Rough figures, taken from calculations and perturbed at random.

For the activation energy of diffusion of the zinc–vacancy pair moving on the copper sublattice in Cu, approximate r²SCAN yields about 1.86 eV.
The approximate r²SCAN data give the activation energy of diffusion for the manganese–vacancy pair moving on the copper sublattice in Cu as about 2.22 eV.
Estimated activation energy of diffusion for Nb migration by the vacancy mechanism in Ir (Fm-3m, fcc, on Ir's site, paired with a vacancy of Ir) (approximate r²SCAN): about 3.94 eV.
Estimated activation energy of diffusion for the vanadium–vacancy pair moving on the molybdenum sublattice in Mo (approximate r²SCAN): about 4.24 eV.
With the approximate r²SCAN functional, the activation energy of diffusion for the gold–vacancy pair moving on the iridium sublattice in Ir works out to about 4.18 eV.
